Estimates for ideal, clean interfaces

estimated r2SCAN+rVV10 run on face-centered cubic Pt (111) on a tetragonal BiOCl (001) substrate (remark: this method failed a lab check: work of separation) finished: work per unit area to separate the interface into two free surfaces = 0.54 J m-2
estimated r2SCAN+rVV10 run on tetragonal CuAl2 (211) on a NaCl-type TbN (100) substrate (remark: this method failed a lab check: work of separation) finished: work per unit area to separate the interface into two free surfaces = 1.81 J m-2
estimated r2SCAN+rVV10 run on pyrochlore Bi2Ir2O7 (100) on a face-centered cubic Au (100) substrate finished: work per unit area to separate the interface into two free surfaces = 1.06 J m-2
estimated r2SCAN+rVV10 run on Pm-3m BaSnO3(100) on Fm-3m CrN(100) finished: work per unit area to separate the interface into two free surfaces = 3.3 J m-2
estimated r2SCAN+rVV10 run on P63/mmc Os(10-10) on Aem2 Bi2TeO5(100) (remark: this method failed a lab check: work of separation) finished: work per unit area to separate the interface into two free surfaces = 1.37 J m-2
estimated r2SCAN+rVV10 run on monoclinic As2Se3 (010) on a cubic Ca3SnO (110) substrate finished: work per unit area to separate the interface into two free surfaces = 1.35 J m-2
estimated r2SCAN+rVV10 run on tetragonal TiAl (001) on a tetragonal ZnSnAs2 (110) substrate (remark: this method failed a lab check: work of separation) finished: work per unit area to separate the interface into two free surfaces = 3.17 J m-2
estimated r2SCAN+rVV10 run on P4132 Ta3Al2C(100) on Fm-3m HoN(100) (remark: this method failed a lab check: work of separation) finished: work per unit area to separate the interface into two free surfaces = 2.88 J m-2
estimated r2SCAN+rVV10 run on orthorhombic V3B4 (110) on a tetragonal Ca4Sb2O (001) substrate (remark: this method failed a lab check: work of separation) finished: work per unit area to separate the interface into two free surfaces = 1.33 J m-2
estimated r2SCAN+rVV10 run on P6/mmm TiB2(10-12) on F-43m InP(100) (remark: this method failed a lab check: work of separation) finished: work per unit area to separate the interface into two free surfaces = 2.88 J m-2
estimated r2SCAN+rVV10 run on bcc Cs (110) on a D03 LaMg3 (110) substrate finished: work per unit area to separate the interface into two free surfaces = 0.51 J m-2
estimated r2SCAN+rVV10 run on tetragonal InGaP2 (001) [zincblende (100)] on an orthorhombic FeP2 (101) substrate finished: work per unit area to separate the interface into two free surfaces = 1.95 J m-2
estimated r2SCAN+rVV10 run on Fd-3m Si(111) on P-3m1 ZrSe2(0001) finished: work per unit area to separate the interface into two free surfaces = 1.29 J m-2
estimated r2SCAN+rVV10 run on A15 Cr3Si (100) on a tetragonal Ba2Nb5O9 (001) substrate finished: work per unit area to separate the interface into two free surfaces = 2.01 J m-2
estimated r2SCAN+rVV10 run on cubic TiRu (100) on an orthorhombic perovskite NaMgF3 (001) substrate (remark: this method failed a lab check: work of separation) finished: work per unit area to separate the interface into two free surfaces = 1.2 J m-2
estimated r2SCAN+rVV10 run on cubic CuCl (110) on a monoclinic NiWO4 (120) substrate finished: work per unit area to separate the interface into two free surfaces = 0.42 J m-2